Estimates, from a fitted model

Columns: ML-estimated enthalpy of formation [eV/atom]; ML-estimated bulk modulus [GPa]
K3MoN3 -0.48 37.0
C3K (I4/mcm) 0.12 24.7
B13Pr4Ti12V21 -0.42 149
PH5 0.05 3.63
AsF3 -2.2 9.1
Te0.8S0.2H1.5 0.00 10.1
BiS0.13Se0.87I -0.36 23.3
Tl9O2 -0.29 29.8
Cl3MoRb (Pm-3m) -1.6 16.9
CeFN -2.9 129
Li0.6Co0.94Na0.06O2 -1.5 110
Au17Si4 -0.01 137
NbO3 -2.6 108
AgAsS -0.11 50.0
Nb0.7821Hf0.0499B2 -0.71 271
Sn0.83Sr0.17Te -0.53 40.1